ML estimates for materials that may not exist (not calculations):

- OsB2 in contact with 6H-SiC(000-1): ML-r2SCAN γ_int 1.92 J/m²
- La in contact with GaN(0001): ML-r2SCAN γ_int -0.92 J/m²
- V in contact with ZnO(000-1): ML-r2SCAN γ_int -2.80 J/m²
- Na on α-Ga2O3(0001): ML-r2SCAN γ_int -2.25 J/m²
- VCoSi in contact with ZnSe(001): ML-r2SCAN γ_int 1.81 J/m²
- GdB2 on Cd2SeTe(001): ML-r2SCAN γ_int -0.33 J/m²
- Be2Fe on InAlAs2(001): ML-r2SCAN γ_int 1.88 J/m²
- Bi in contact with GaN(000-1): ML-r2SCAN γ_int 1.47 J/m²
- Hf2Si on GaP(110): ML-r2SCAN γ_int 0.61 J/m²
- ScIn3 in contact with CdS(000-1): ML-r2SCAN γ_int -0.67 J/m²
- ScFe2 in contact with 6H-SiC(0001): ML-r2SCAN γ_int 2.02 J/m²
- AuIn2 in contact with BeTe(001): ML-r2SCAN γ_int 0.53 J/m²